Estimates, from a fitted model

Columns: ML-estimated enthalpy of formation from the elements [eV per atom]; ML-estimated maximum zone-centre phonon frequency [cm⁻¹]; ML-estimated atomic volume Ω [Å³]; ML-estimated bulk modulus [GPa]; ML-estimated Debye temperature [K]
SrCe$_{0.93}$Y$_{0.07}$O$_{2.975}$, -3.5 605 15.63 112 410
AlSb$_2$, -0.16 279 26.9 50.1 250
Fm-3m LuO$_2$, -3.3 677 11.72 190 390
Sr2Li, 0.00 190 44.1 12.5 170
SmTe$_3$, -1.0 173 30.0 45.0 180
I4/m TlFe$_4$H$_{13}$, 0.08 1938 7.93 52 380
Eu$_2$S$_3$, -2.2 283 22.3 81 260
Cu2W3O8, -1.7 810 11.25 181 380
Fm-3m Cs2ReBr6, -1.3 233 34.3 12.7 110
Mn$_2$OsO$_6$, -1.6 795 10.58 176 480
Cu$_8$SnS$_6$, -0.31 358 16.79 72 270
YbMn$_4$, -0.12 259 16.26 80 300
YbTe2, -1.2 144 29.5 53 180
B$_2$Se$_3$, -0.23 903 22.0 18.3 200
Ni$_2$GeGa, -0.35 227 12.34 151 270
NbI4, -0.53 233 36.5 16.0 120